# Properties predicted by machine learning for materials that may not exist

When a Si-on-Ge antisite in Ca$_{2}$GeSiP$_{4}$ in I$\bar{4}$ (under the most favorable growth conditions for the defect) is calculated with ML-r²SCAN with HSE06 band edges (remark: further charges may be stable), the formation energy with the Fermi level at midgap is 0.1 eV.
We ran ML-r²SCAN+rVV10 with HSE06 band edges on Fe at the Hf position in ZrHf$_{3}$S$_{8}$ in R$\bar{3}$m (under the most favorable growth conditions for the defect) (remark: further charges may be stable) and found that its formation energy with the Fermi level at midgap is 1.5 eV.
We ran ML-r²SCAN with HSE06 band edges on S vacancy in AsSb2InS5 in Cmc21 (in the growth that favours it most) (remark: further charges may be stable) and found that its formation energy with the Fermi level at midgap is 0.7 eV.
We ran ML-r²SCAN with HSE06 band edges on a Te vacancy defect in GeRuTe in P2$_{1}$/c (under the most favorable growth conditions for the defect) (remark: further charges may be stable) and found that its formation energy with the Fermi level at midgap is 3.2 eV.
We ran ML-r²SCAN with HSE06 band edges on an O vacancy defect in Ca$_{2}$Si$_{7}$O$_{16}$ in P$\bar{4}$b2 (under the most favorable growth conditions for the defect) (remark: further charges may be stable) and found that its formation energy with the Fermi level at midgap is 1.1 eV.
We ran ML-r²SCAN with HSE06 band edges on La at the Ca position in titanite-type AlCaSiO$_{4}$F (under the most favorable growth conditions for the defect) (remark: further charges may be stable) and found that its formation energy with the Fermi level at midgap is -0.2 eV.
We ran ML-r²SCAN+rVV10 with HSE06 band edges on S at the Se position in UCu$_{2}$Rb$_{2}$Se$_{4}$ in C2/m (under the most favorable growth conditions for the defect) (remark: further charges may be stable) and found that its formation energy with the Fermi level at midgap is 0.1 eV.
We ran an ML model of the study of a defect (r²SCAN, against HSE06's band edges) on Sn on Ge's site in MgGeAs2 in I-42d (remark: further charges may be stable) and found that its defect formation energy at mid-gap under the most favorable growth conditions is 0.1 eV.